Estimated by a model fitted to DFT

I4/mmm In(101) on P-3m1 Tm2O2S(01-11) / ML-r²SCAN+rVV10 (remark: this method failed a lab check: work of separation) / work of separation 0.78 J/m²